A fitted model's guesses for possibly hypothetical materials (not simulated directly).

ML-r2SCAN predicts that RhIn₄ [I4/mmm, tetragonal] has an interband imaginary permittivity ε″ at 1.25 eV of 19.0.